Machine-learning estimates, not calculations

ML-r2SCAN gives gallium hopping between interstitial positions in CaF₂ (No. 225) (fluorite-type, charge state +3) a migration barrier of 1.88 eV.
ML-predicted HSE06 gives the yttrium-tellurium pair (YSi–TeO) in alpha-quartz SiO₂ (remark: shallow levels aren't counted) a donor ionization energy (0/+1) of 4.96 eV.
ML-estimated r2SCAN predicts that silicon hopping between interstitial positions in ordered In₀.₅Ga₀.₅As (No. 115) (ordered zinc-blende, charge state 0) has a migration barrier of 0.63 eV.
ML-HSE06 predicts that the oxygen-chlorine pair (OC–ClC) in 4H-SiC has a pairing energy for Cl_C (q = -1) + O_C (q = 0) → (Cl_C-O_C) (q = -1) (positive = bound) of 1.23 eV.
estimated HSE06 predicts that F on N's site next to interstitial Na in wurtzite GaN (P63mc) has a pairing energy for F_N (q = 0) + Naᵢ (q = +1) → (F_N-Naᵢ) (q = +1) (positive = bound) of 0.44 eV.
surrogate HSE06 predicts that the nickel-fluorine pair (Niᵢ–Fᵢ) in cubic BN (remark: shallow levels aren't counted) has a donor level (0/+1) above Ev of 1.67 eV.
ML-estimated HSE06 predicts that the vacancy-scandium pair (VO–ScCu) in Cu₂O (No. 224) has a pairing energy for Sc_Cu (q = +2) + Vac_O (q = 0) → (Sc_Cu-Vac_O) (q = +2) (positive = bound) of 0.06 eV.
ML-estimated r2SCAN gives manganese hopping between interstitial positions in HfSiO₄ (No. 141) (zircon-type, charge state +3) a migration barrier of 0.65 eV.
ML-estimated HSE06 predicts that the iron-arsenic pair (FeAl–AsO) in α-Al₂O₃ (No. 167) (remark: shallow levels aren't counted) has a triple donor level (+2/+3) above Ev of 1.4 eV.
surrogate HSE06 gives La on In's site next to Mo on In's site in bixbyite In2O3 (Ia-3) (remark: shallow levels aren't counted) a triple donor level (+2/+3) above Ev of 1.64 eV.
ML-HSE06 predicts that the oxygen-tungsten pair (Oᵢ–W_Hf) in polar orthorhombic HfO₂ (No. 29) (remark: shallow levels aren't counted) has a transition level (-6/-5) above Ev of 5.33 eV.
ML-HSE06 gives the zirconium-silicon pair (ZrZn–SiTe) in zinc-blende ZnTe a pairing energy for EF = Ev + Eg/2 (positive = bound) of 1.66 eV.
estimated HSE06 gives the tantalum-molybdenum pair (TaTi–MoTi) in anatase (TiO₂) a pairing energy for EF = Ev + Eg/2 (positive = bound) of -0.15 eV.
ML-HSE06 gives the tin-selenium pair (SnZn–SeO) in wurtzite ZnO (No. 186) (remark: shallow levels aren't counted) a double donor level (+1/+2) above Ev of 2.34 eV.
surrogate HSE06 predicts that the nitrogen-chlorine pair (NO–ClO) in B1 MgO (remark: shallow levels aren't counted) has a donor level (0/+1) above Ev of 2.13 eV.
surrogate HSE06 predicts that the potassium-bismuth pair (Kᵢ–Bi_Si) in c-Si has a pairing energy for Bi_Si (q = +1) + Kᵢ (q = +1) → (Bi_Si-Kᵢ) (q = +2) (positive = bound) of -0.32 eV.
ML-predicted HSE06 gives the selenium-selenium pair (SeO–SeO) in monoclinic Ga₂O₃ a pairing energy for Se_O (q = 0) + Se_O (q = +2) → (Se_O-Se_O) (q = +2) (positive = bound) of 0.91 eV.
estimated HSE06 gives the titanium-lanthanum pair (TiSc–LaSc) in cubic Sc₂O₃ (No. 206) (remark: shallow levels aren't counted) a donor level (0/+1) above Ev of 4.01 eV.
estimated r2SCAN gives Li migration by the vacancy mechanism in Cu (Fm-3m) (fcc, on Cu's site, paired with a vacancy of Cu) a migration barrier of 0.65 eV.
ML-predicted HSE06 predicts that the nitrogen-cadmium pair (Nᵢ–Cd_Al) in zinc-blende AlAs has a pairing energy for Cd_Al (q = -1) + Nᵢ (q = 0) → (Cd_Al-Nᵢ) (q = -1) (positive = bound) of 0.12 eV.
ML-HSE06 predicts that the tantalum-gallium pair (TaHf–GaZr) in ordered Hf₀.₅Zr₀.₅O₂ (No. 7) (an ordered alloy) has a pairing energy for Ga_Zr (q = -1) + Ta_Hf (q = -4) → (Ga_Zr-Ta_Hf) (q = -5) (positive = bound) of -0.25 eV.
ML-HSE06 predicts that the magnesium-aluminum pair (MgIn–AlGa) in InGaZnO₄ (No. 10) (an ordered alloy) has a pairing energy for n-type limit, EF = Ec (positive = bound) of 0 eV.
surrogate HSE06 predicts that tellurium-vacancy-assisted migration of tellurium-site sulfur in CdTe (No. 216) (zinc-blende, charge state +2) has a migration barrier of 1.16 eV.
ML-predicted r2SCAN predicts that germanium hopping between interstitial positions in ZnS (No. 216) (zinc-blende, charge state +1) has a migration barrier of 0.74 eV.